Properties predicted by machine learning for materials that may not exist

[ML-DFT-r2SCAN] intermetallic MgAu₃Ga₂ (C2/m, no. 12): transverse sound speed = 1.43 km/s
[ML-DFT-r2SCAN] SrZr2Fe9 (R-3m): transverse sound speed = 3.03 km/s
[ML-DFT-r2SCAN] La3ZrN2 (C2/m): transverse sound speed = 1.97 km/s
[ML-DFT-r2SCAN] intermetallic Pd₁₆Bi₇ (I-43m, no. 217): transverse sound speed = 1.42 km/s